amorphous Si74Co26 at 2.428 g/cm³ was studied in ML-r²SCAN+rVV10 (remark: a learned potential made the glass), where its formation energy equals 0.06 eV/atom.
Within ML-r²SCAN+rVV10, melt-quenched amorphous Te₀.₅₈Ti₀.₄₂O₂ (remark: a learned potential made the glass) is found to have a formation energy of -1.99 eV/atom.
Within ML-r²SCAN+rVV10, amorphous Cu54Hf46 oxide (remark: a learned potential made the glass) is found to have a formation energy of -2.65 eV/atom.
melt-quenched amorphous Al₀.₉₁Zr₀.₀₉OxNy (N/(N+O) = 0.41) was studied in ML-r²SCAN+rVV10 (remark: a learned potential made the glass), where its formation energy equals -2.43 eV/atom.